# Properties predicted by machine learning for possibly hypothetical materials

Calculations on CsLiZn₃O₄ (space group Cm) with ML-DFT-r2SCAN yield a CBM effective mass of 0.32 m_0.

With ML-DFT-r2SCAN, we obtain for Sr₅Ir₂O₉ (space group P321) a CBM effective mass of 10.3 m_0.